Task: estimate the ML-DFT-r2SCAN result for Ni$_6$AgSn (P4/mmm, No. 123).
Answer: plasma frequency 4.39 eV

Q: What does ML-r2SCAN+rVV10 give for the TaN-terminated Ta$_2$N(11$\bar{2}$1) (ε-Fe2N type)–Ga(010) interface (remark: this method failed a lab check)?
A: The work of separation is 2.77 J/m².

Q: What does ML-DFT-r2SCAN give for CaAgGa (P2/c)?
A: The formation energy is -0.41 eV per atom.

Q: What does an ML model of a dielectric-dependent hybrid + spin-orbit coupling give for the β-AlGaO$_3$–β-Al$_{1.5}$Ga$_{0.5}$O$_3$ heterointerface grown on β-Ga$_2$O$_3$($\bar{2}$01) (remark: this method failed a lab check)?
A: The electron barrier from the first layer into the second is 0.38 eV.

Task: estimate the ML-r2SCAN+rVV10 result for monolayer PbI2 on RuAl(110).
Answer: unrelaxed work of separation 1.23 J/m²

Task: estimate the ML-r2SCAN, quasi-harmonic to first order result for Zr$_5$NiSn$_3$ (P6$_3$/mcm, No. 193).
Answer: mean linear thermal expansion at 300 K by r2SCAN 9.3 10⁻⁶/K

Task: estimate the ML-DFT-r2SCAN result for Y$_3$V$_2$Ni$_6$B$_8$ (F222, No. 22).
Answer: bulk modulus 188 GPa

Task: estimate the ML-DFT-r2SCAN result for ZnGa$_2$GeN$_4$ (I$\bar{4}$2m, No. 121).
Answer: formation energy -0.48 eV per atom

Task: estimate the ML-DFT-r2SCAN result for amorphous 61.1SiO$_2$-23.6Ta$_2$O$_5$-15.3Y$_2$O$_3$ (mol%) (remark: a learned potential made the glass).
Answer: formation energy -3.11 eV/atom

Task: estimate the ML-r2SCAN and HSE06 result for Ba$_2$ZnRhO$_6$ (Fm$\bar{3}$m, No. 225).
Answer: static dielectric constant 31.8

Task: estimate the ML-DFT-HSE06 result for BaSr$_6$PbBe$_4$Ti$_7$O$_{26}$ (P1, No. 1).
Answer: estimated band gap 3.36 eV

Q: What does ML-DFT-r2SCAN give for ZnO(10$\bar{1}$0) covered by TaGe$_2$?
A: The interface energy is 1.19 J/m².

Task: estimate the ML-r2SCAN+rVV10 result for a-S$_{39}$Ga$_{13}$Te$_{48}$ (remark: a learned potential made the glass).
Answer: density 4.58 g/cm³

Task: estimate the ML-DFT-r2SCAN result for a (010)-oriented Fe₉Ga₈Hg₃Ni₃Tm surface (Cmce).
Answer: surface energy 0.46 J/m²

Q: What does ML-DFT-r2SCAN give for amorphous Mg81B9Co5Si5 (remark: a learned potential made the glass; the modulus is about 15% above a fully relaxed glass's)?
A: The Young's modulus is 45.1 GPa.

Task: estimate the ML-r2SCAN+rVV10 with HSE06 band edges result for the Pnna SnWO$_4$(010)/Fd$\bar{3}$m Si(100) heterointerface.
Answer: valence offset (film less substrate) -0.81 eV